Approximate values from a learned model (not first-principles results):

Crystal & Space group & System & Functional & Remark & Result \\
\hline
PdSe2 & #140 & - & ML-DFT-PBEsol & - & shear modulus 22.1 GPa \\
Cu2Au2O5 & #88 & - & ML-r2SCAN+U & - & hole mass 4.3 m_e \\
Zr3CdO & #63 & - & ML-DFT-r2SCAN & - & formation energy -1.24 eV per atom \\
Sn & #141 & dilute Ca solute & ML-DFT-r2SCAN & - & heat of solution from its element -1.11 eV \\
Hf2CdB3 & #166 & (10-14) face & ML-DFT-PBEsol & - & work function 4.03 eV \\
L21 ZrCu2In & - & (110) face & ML-DFT-r2SCAN & - & adsorption energy of H by r2SCAN -0.82 eV \\
V3CN4 & #187 & (40-41) face & ML-DFT-r2SCAN & - & surface energy 2.22 J/m² \\
HfZr3 & #194 & - & ML-DFT-PBEsol & - & resistivity at 300 K 36.5 μΩ cm \\
Nb5N6(10-12) (P6_3/mcm) deposited on indium vanadate (011) (Cmcm) & - & - & ML-r2SCAN+rVV10 with HSE06 band edges & this method failed a lab check & electron barrier 0.86 eV \\
TiCu2Zn & #216 & titanium vacancy diffusion, path: the easiest & ML-r2SCAN on a learned potential's paths & - & migration barrier 1.01 eV \\
In0.75Ga0.25As0.4375P0.5625/Al0.875Ga0.125As on GaAs0.5625Sb0.4375(001) & - & - & ML-HSE06 + SOC & this method failed a lab check & electron barrier from the first layer into the second 0.50 eV \\
glassy Al0.64N0.36 & - & - & ML-DFT-r2SCAN & a learned potential made the glass & density 2.74 g/cm³ \\